# Predictions of a model fitted to DFT for known or invented materials (not calculations)

According to ML-r2SCAN, NiGe on AlP(110) has a γ_int of 1.23 J m-2. According to ML-r2SCAN+rVV10 with HSE06 band edges, monolayer arsenene contacted by Ni (111) (remark: this method failed a lab check) has an n-type Schottky barrier of 0.86 eV. At the ML-r2SCAN+rVV10 level, a-Si₀.₉Al₀.₁O₁.₂₅₄N₀.₄₆₄ (remark: a learned potential made the glass) shows a Young's modulus of 116 GPa. At the ML-r2SCAN level, Cd4TiSn3Si12O36 (P312) shows an ε_elec from r2SCAN of 3.06. According to ML-r2SCAN+rVV10 with HSE06 band edges, orthorhombic SrH₂ (001) with an orthorhombic CoGe₂ (110) overlayer (remark: this method failed a lab check) has an n-type Schottky barrier of 1.47 eV. According to ML-HSE06 + spin-orbit coupling, Si0.90625Sn0.09375/Si0.6875Ge0.3125 on Si0.25Ge0.75(001) (remark: this method failed a lab check) has a barrier height for holes going from Si₀.₉₀₆₂₅Sn₀.₀₉₃₇₅ to Si₀.₆₈₇₅Ge₀.₃₁₂₅ of -0.05 eV. According to ML-r2SCAN with HSE06 band edges, a Pd₅B₂ contact on F-terminated diamond (100) (remark: this method failed a lab check) has an n-type Schottky barrier of 1.35 eV. According to ML-r2SCAN+rVV10, ZrPbTl₃Te₄I (C2/c) has a CBM effective mass of 0.49 m0. According to ML-r2SCAN, the (311) surface of Fe3Co2B2 (Cmmm) has a surface energy γ of 2.56 J m-2. According to ML-r2SCAN with HSE06 band edges, a V₃Sb contact on β-Ga₂O₃ (100) (remark: this method failed a lab check) has an n-type Schottky barrier of 0.36 eV. At the ML-r2SCAN level, Sr3MnN3 (Cmcm) (remark: without LO-TO splitting) shows a highest-frequency Γ mode without LO–TO splitting of 713 1/cm. According to ML-r2SCAN+rVV10 with HSE06 band edges, Ga(010) on WO3(001) (monoclinic tungsten trioxide structure) has an n-type Schottky barrier of 0.07 eV. At the ML-r2SCAN with HSE06 band edges level, a V_Ba center in GaLaBaO₄ (P2₁2₁2₁) (remark: further charges may be stable) shows a transition level ε(1-/0) measured from the VBM of 0.93 eV. At the ML-r2SCAN level, the (011) surface of Lu₂Ge₂O₇ (Pnma) shows a valence band maximum below the vacuum level of 6.93 eV. At the ML-r2SCAN level, Y₂AsN (P4/mmm) shows an estimated electronic band gap of 0.00 eV. According to ML-r2SCAN+U+rVV10, MoCuF₆ (P-1) has a ΔHf of -2.38 eV/atom.